Machine-learning estimates, not calculations

[ML-predicted r²SCAN+rVV10] orthorhombic SrSi6N8 (110) covered by monoclinic LuNbO4 (110): work of separation = 3.64 J/m²
[ML-predicted r²SCAN+rVV10] P4/mmm MnPd(110) on R-3m RbHoSe2(0001) (remark: this method failed a lab check: work of separation): work of separation = 0.39 J/m²
[ML-predicted r²SCAN+rVV10] Pm-3m ScPd3(110) on I4/mmm Gd2BiO2(001): work of separation = 3.18 J/m²
[ML-predicted r²SCAN+rVV10] hexagonal PbI2 (0001) covered by cubic Fe (111) (remark: this method failed a lab check: work of separation): work of separation = 0.92 J/m²
[ML-predicted r²SCAN+rVV10] tetragonal GeO2 (100) covered by rhombohedral RbDyO2 (0001): work of separation = 0.5 J/m²
[ML-predicted r²SCAN+rVV10] Y2SiO5 (001) (X2 oxyorthosilicate structure) with a Nb (110) overlayer (remark: this method failed a lab check: a work of adhesion's change between two substrates): work of separation = 1.41 J/m²
[ML-predicted r²SCAN+rVV10] orthorhombic BaPd (010) covered by cubic FeNi3 (100): work of separation = 1.82 J/m²
[ML-predicted r²SCAN+rVV10] orthorhombic Bi2TeO6 (110) covered by orthorhombic Ni3B (010) (remark: this method failed a lab check: work of separation): work of separation = 2.85 J/m²
[ML-predicted r²SCAN+rVV10] rhombohedral Bi2Te2S (0001) covered by δ-Ni2Si (001) (remark: this method failed a lab check: work of separation): work of separation = 0.98 J/m²
[ML-predicted r²SCAN+rVV10] Y-terminated YB2 (11−21) (aluminium diboride structure) with a Hf (0001) overlayer (remark: this method has passed no lab check, and failed one on pairs that react): work of separation = 2.36 J/m²
[ML-predicted r²SCAN+rVV10] Fd-3m Bi2Ir2O7(100) on F-43m ZnS(100) (remark: this method failed a lab check: work of separation): work of separation = 1.86 J/m²
[ML-predicted r²SCAN+rVV10] cubic V3Sb (100) covered by B27-TiB (001): work of separation = 4.47 J/m²
[ML-predicted r²SCAN+rVV10] tetragonal Bi2OS2 (001) covered by orthorhombic CaZrO3 (010): work of separation = 1.1 J/m²
[ML-predicted r²SCAN+rVV10] L12 NbIr3 (110) covered by tetragonal TiH2 (101): work of separation = 4.26 J/m²
[ML-predicted r²SCAN+rVV10] cubic CaO (100) covered by tetragonal FeF2 (110): work of separation = 1.13 J/m²
[ML-predicted r²SCAN+rVV10] Fd-3m ZrW2(100) on Fm-3m GeTe(100) (remark: this method failed a lab check: work of separation): work of separation = 3.32 J/m²
[ML-predicted r²SCAN+rVV10] Ru(0001) on Ta-ended Ta2B(001) (CuAl2 structure) (remark: this method has passed no lab check, and failed one on pairs that react): work of separation = 5.88 J/m²
[ML-predicted r²SCAN+rVV10] Cmmm Nb5B6(010) on Fm-3m KBr(100) (remark: this method failed a lab check: work of separation): work of separation = 0.52 J/m²
[ML-predicted r²SCAN+rVV10] cubic BaZrO3 (100) covered by orthorhombic Pb2OClF (010): work of separation = 0.52 J/m²
[ML-predicted r²SCAN+rVV10] C15 MgCu2 (100) covered by TiSi2 (010) [Cmcm]: work of separation = 3.21 J/m²
[ML-predicted r²SCAN+rVV10] R-3m Y2C(10-14) on Fd-3m LiGa(111): work of separation = 1.42 J/m²
[ML-predicted r²SCAN+rVV10] Pnma IrSi(011) on Im-3m Na(110): work of separation = 1.61 J/m²
[ML-predicted r²SCAN+rVV10] MgF2 (100) (rutile structure) with a Cu (001) overlayer (remark: this method failed a lab check: a work of adhesion's change between two substrates): work of separation = 0.36 J/m²
[ML-predicted r²SCAN+rVV10] PbO (001) (litharge structure) with a NiAl (110) overlayer (remark: this method failed a lab check: a work of adhesion's change between two substrates): work of separation = 0.56 J/m²
[ML-predicted r²SCAN+rVV10] I4/mmm Y2BiO2(103) on Fm-3m DyH2(110): work of separation = 1.18 J/m²
[ML-predicted r²SCAN+rVV10] rhombohedral Sb2Te2Se (0001) covered by hexagonal Mg (0001) (remark: this method failed a lab check: work of separation): work of separation = 0.46 J/m²
[ML-predicted r²SCAN+rVV10] tetragonal ZrS (001) covered by CsCl-type TbZn (110): work of separation = 1.66 J/m²
[ML-predicted r²SCAN+rVV10] F-43m InSb(111)A on P-3m1 CaMg2Bi2(0001): work of separation = 0.89 J/m²
[ML-predicted r²SCAN+rVV10] cubic GaSb (110) covered by tetragonal CoSn2 (100) (remark: this method failed a lab check: work of separation): work of separation = 0.88 J/m²
[ML-predicted r²SCAN+rVV10] tetragonal ScVO4 (101) covered by hexagonal BN (0001): work of separation = 0.37 J/m²
[ML-predicted r²SCAN+rVV10] B20 PdGa (100) covered by monoclinic Pd7Se2 (10-1): work of separation = 2.77 J/m²
[ML-predicted r²SCAN+rVV10] AlB2-type YSi2 (10-11) covered by hexagonal Co (10-11): work of separation = 3.31 J/m²